Surrogate-model predictions

{"formula": "Sc(0001) bonded to MgWO4(010) (wolframite type)", "xc": "surrogate r²SCAN+rVV10", "remark": "this method failed a lab check: a work of adhesion's change between two substrates", "ideal work of separation [J m-2]": 2.79}
{"formula": "Fm-3m NbN(100) on I-4 Ni3P(100)", "xc": "surrogate r²SCAN+rVV10", "ideal work of separation [J m-2]": 3.01}
{"formula": "oP10-CrB4(100)/fcc Cu(111)", "xc": "surrogate r²SCAN+rVV10", "ideal work of separation [J m-2]": 3.52}
{"formula": "CsCl-type YbIn(111)/rock-salt InTe(111)", "xc": "surrogate r²SCAN+rVV10", "ideal work of separation [J m-2]": 1.48}
{"formula": "tetragonal Nb5Si3(100)/cubic V3Sb(110)", "xc": "surrogate r²SCAN+rVV10", "ideal work of separation [J m-2]": 5.07}
{"formula": "P6/mmm YSi2(10-11) on P63/mmc Cd(0001)", "xc": "surrogate r²SCAN+rVV10", "ideal work of separation [J m-2]": 1.05}
{"formula": "tetragonal Y2BiO2(103)/hexagonal SrP(10-10)", "xc": "surrogate r²SCAN+rVV10", "remark": "this method failed a lab check: work of separation", "ideal work of separation [J m-2]": 1.05}
{"formula": "antiperovskite Sr3BiN(100)/rhombohedral NdAlO3(01-12)", "xc": "surrogate r²SCAN+rVV10", "ideal work of separation [J m-2]": 2.03}